Estimates for ideal, clean interfaces

Fm-3m Na2Se(110) on P4/nmm BaHI(001)
functional: ML-predicted r²SCAN+rVV10
work of separation W_sep: 0.31 J m-2

TaIrTe₄(001) on a Nb₃Te(111) substrate
functional: ML-predicted r²SCAN+rVV10
work of separation W_sep: 1.67 J m-2

R-3m CuFeO2(01-12) on P-4m2 InGaAs2(100) [zincblende (110)]
functional: ML-predicted r²SCAN+rVV10
work of separation W_sep: 0.65 J m-2

C2/m TiO(20-1) on Pm-3m Pd3Sn(100)
functional: ML-predicted r²SCAN+rVV10
work of separation W_sep: 3.13 J m-2

ZrH₂(101) on a VB₂(101̄2) substrate
functional: ML-predicted r²SCAN+rVV10
work of separation W_sep: 3.35 J m-2

Pnma GeS(100) on Pn-3m Cu2O(110)
functional: ML-predicted r²SCAN+rVV10
work of separation W_sep: 1.28 J m-2

Fm-3m Fe3Al(110) on P-1 Ca2V2O7(001)
functional: ML-predicted r²SCAN+rVV10
remark: this method failed a lab check: work of separation
work of separation W_sep: 1.76 J m-2

In(001) on a ZnAl₂S₄(100) substrate
functional: ML-predicted r²SCAN+rVV10
remark: this method failed a lab check: work of separation
work of separation W_sep: 0.34 J m-2

NiAl(110) on a CdF₂(110) substrate
functional: ML-predicted r²SCAN+rVV10
remark: this method failed a lab check: a work of adhesion's change between two substrates
work of separation W_sep: 1.42 J m-2

P63/mmc Ho(10-11) on P4/mmm NbRu(101)
functional: ML-predicted r²SCAN+rVV10
work of separation W_sep: 3.41 J m-2

Cu₃Al(100) on a CuAu(101) substrate
functional: ML-predicted r²SCAN+rVV10
work of separation W_sep: 3 J m-2

BaMoO₃(100) on a PdTe₂(0001) substrate
functional: ML-predicted r²SCAN+rVV10
work of separation W_sep: 1.03 J m-2

Ru(101̄1) on an AcH₂(111) substrate
functional: ML-predicted r²SCAN+rVV10
work of separation W_sep: 2.95 J m-2

Cu₃Au(111) on a CuAu(110) substrate
functional: ML-predicted r²SCAN+rVV10
work of separation W_sep: 2.85 J m-2

Na(110) on a BeAl₂O₄(100) substrate
functional: ML-predicted r²SCAN+rVV10
remark: this method failed a lab check: a work of adhesion's change between two substrates
work of separation W_sep: 1.24 J m-2

YbSi₂(112̄0) on a Ti₂InN(0001) substrate
functional: ML-predicted r²SCAN+rVV10
work of separation W_sep: 3.22 J m-2

Ti(101̄1) on a RbAgO(110) substrate
functional: ML-predicted r²SCAN+rVV10
remark: this method failed a lab check: work of separation
work of separation W_sep: 2.93 J m-2

ScNbO₄(110) on a Cs₂TeCl₆(110) substrate
functional: ML-predicted r²SCAN+rVV10
work of separation W_sep: 0.29 J m-2

ZrN(100) on a TiAl(101) substrate
functional: ML-predicted r²SCAN+rVV10
work of separation W_sep: 2.19 J m-2

P-3m1 TiSe2(0001) on Fm-3m Pt(110)
functional: ML-predicted r²SCAN+rVV10
work of separation W_sep: 1.61 J m-2

Pd₂B(010) on a Rh(110) substrate
functional: ML-predicted r²SCAN+rVV10
work of separation W_sep: 4.24 J m-2

Pd₃Sn(111) on a Ba₂Nb₅O₉(001) substrate
functional: ML-predicted r²SCAN+rVV10
work of separation W_sep: 1.44 J m-2

Pnma Sr2Sn(001) on Pnma CaSnO3(010)
functional: ML-predicted r²SCAN+rVV10
work of separation W_sep: 1.93 J m-2

CuPd(110) on SiO2(110) (rutile structure)
functional: ML-predicted r²SCAN+rVV10
remark: this method failed a lab check: a work of adhesion's change between two substrates
work of separation W_sep: 0.81 J m-2

monoclinic Ga₂O₃(100) on a Rb₂P₃(111) substrate
functional: ML-predicted r²SCAN+rVV10
work of separation W_sep: 0.67 J m-2

Ir(111) on a VN(110) substrate
functional: ML-predicted r²SCAN+rVV10
remark: this method has passed no lab check, and failed one on pairs that react
work of separation W_sep: 3.65 J m-2

Al(001) on Zr-ended SrZrO3(010) (orthorhombic perovskite structure)
functional: ML-predicted r²SCAN+rVV10
remark: this method failed a lab check: a work of adhesion's change between two substrates
work of separation W_sep: 1.21 J m-2

trigonal La₂O₃(011̄1) on a BiAlO₃(112̄0) substrate
functional: ML-predicted r²SCAN+rVV10
work of separation W_sep: 1.34 J m-2

ZrTe₂(0001) on a NaLuS₂(0001) substrate
functional: ML-predicted r²SCAN+rVV10
remark: this method failed a lab check: work of separation
work of separation W_sep: 0.39 J m-2

TaMoN(001) on a Zr₃GeO₈(001) substrate
functional: ML-predicted r²SCAN+rVV10
remark: this method failed a lab check: work of separation
work of separation W_sep: 2.11 J m-2

P-3m1 ThCu2P2(0001) on R-3m TlBiTe2(01-12)
functional: ML-predicted r²SCAN+rVV10
work of separation W_sep: 0.56 J m-2

Ir(001) on an IrO₂(100) substrate
functional: ML-predicted r²SCAN+rVV10
remark: this method has passed no lab check, and failed one on pairs that react
work of separation W_sep: 3.47 J m-2